Crystal	Symmetry	Case	Functional	Electron work function [eV]
CuMnTeO6	Pc, No. 7	(010)-oriented surface	ML-r2SCAN	6.89